| compound | symmetry | theory | result |
|---|---|---|---|
| V2FrO8 | R-3m, #166 | ML-r2SCAN | density ρ 3.75 g/cm3 |
| Ga2Al2PoO6 | C2/m, #12 | ML-HSE06 | predicted smallest same-k valence-to-conduction gap with SOC 1.39 eV |
| Cu4ScAs2 | P4_2/mnm, #136 | ML-r2SCAN | reflectance dip wavelength 546 nm |
| Ga2CuHf6 | P-62m, #189 | ML-r2SCAN | root mean square (RMS) electron velocity on the Fermi surface 3.70 ×10⁵ m/s |